Surrogate-model predictions

We ran ML-estimated HSE06 on the Cr_i defect immediately neighbouring Cu at an interstitial site in Hf0.5Zr0.5O2 in hafnia's polar orthorhombic form, with Hf and Zr in alternate (001) planes and found that its pair binding energy at total charge -2 is 0.58 eV. We ran surrogate HSE06 on Si substituting for O and one Nb atom in place of a host Cu atom on neighbouring sites in cuprite Cu2O and found that its association energy for Nb_Cu(0) + Si_O(0) → Nb_Cu–Si_O(0) is 0.38 eV. We ran estimated HSE06 on Zn on the Zr site beside a Ca_Zr substitution in monoclinic ZrO2 in P21/c and found that its binding energy (positive if they attract) (Ca_Zr(0) + Zn_Zr(-2) → Ca_Zr–Zn_Zr(-2)) is 1.14 eV. When the nearest-neighbour pair of one C atom in an interstitial position and an interstitial H atom in rock-salt MgO is calculated with ML-predicted HSE06, the energy gain upon C_i(0) + H_i(-1) → C_i–H_i(-1) is 2.6 eV. We ran ML-HSE06 on a complex of the O vacancy and an extra, interstitial Cr atom in rutile GeO2 and found that its binding energy of the complex formed via v_O(+2) + Cr_i(+3) → v_O–Cr_i(+5) is -1.63 eV. We ran ML-predicted HSE06 on a single F interstitial as a nearest neighbour of Cu occupying one Ga site in zinc-blende GaAs in F-43m and found that its fixed-charge binding energy for Cu_Ga(-1) + F_i(-1) → Cu_Ga–F_i(-2) is -0.06 eV. When substitutional As on the N site next to Na substituting for Ga in wurtzite GaN is calculated with ML-estimated HSE06, the energy gain upon As_N(+1) + Na_Ga(+1) → As_N–Na_Ga(+2) is 2.61 eV. We ran ML-HSE06 on the P_C-Li_i pair in 3C-SiC in F-43m and found that its binding energy (Fermi level at the conduction band's bottom) is -0.33 eV. We ran ML-HSE06 on a complex of In occupying one Ga site and the As-on-O substitution at nearest-neighbour separation in β-Ga2O3 and found that its binding energy associated with As_O(0) + In_Ga(0) → As_O–In_Ga(0) is -0.05 eV. We ran surrogate HSE06 on the Ga_La substitutional defect next to the P-on-La substitution in A-La2O3 and found that its complex binding energy, Ga_La(0) + P_La(-2) → Ga_La–P_La(-2) is 0.67 eV. When Nb on Hf's site next to Sr on Hf's site in polar orthorhombic HfO2 in Pca21 is calculated with estimated HSE06, the binding energy of the complex formed via Nb_Hf(+1) + Sr_Hf(0) → Nb_Hf–Sr_Hf(+1) is 0.36 eV. We ran ML-estimated HSE06 on the Ga-on-Al substitution adjacent to La occupying one Al site in corundum (Al2O3) and found that its binding energy for all-neutral constituents is 0.1 eV. We ran estimated HSE06 on Cl substituting for N and a single Sn atom replacing Al on neighbouring sites in wurtzite AlN and found that its binding energy (attraction positive) for Cl_N(+2) + Sn_Al(-1) → Cl_N–Sn_Al(+1) is 2.06 eV. When gallium on the germanium site paired with an oxygen interstitial in diamond-cubic Ge in Fd-3m is calculated with estimated HSE06, the binding energy (attraction positive) for Ga_Ge(-1) + O_i(0) → Ga_Ge–O_i(-1) is 0.12 eV. We ran estimated HSE06 on a complex of one Ca atom in place of a host In atom and the W-on-In substitution at nearest-neighbour separation in bixbyite In2O3 and found that its binding energy at E_F = mid-gap is 1.35 eV. We ran ML-HSE06 on a nearest-neighbor pair of interstitial Co and a vacancy on the Si site in diamond cubic Si in Fd-3m and found that its binding energy associated with v_Si(-1) + Co_i(+1) → v_Si–Co_i(0) is 1.73 eV.